# A fitted model's guesses

A (203̄)-oriented surface of zinc vanadium oxide ZnV₄O₁₁ in C2/m, monoclinic was studied in ML-r2SCAN, where its VBM depth below vacuum equals 8.69 eV. Within ML-r2SCAN, the (111) surface of IrScO3 in Ibca is found to have a VBM depth below vacuum of 4.75 eV. The (116) surface of Be4P2S in P42/nmc was studied in ML-r2SCAN+rVV10, where its VBM depth below vacuum equals 5.20 eV. A (001)-oriented surface of Cs₁₀Na₃Nb₅Ag₂Se₂₀ in Fddd, orthorhombic was studied in ML-r2SCAN, where its VBM depth below vacuum equals 4.33 eV.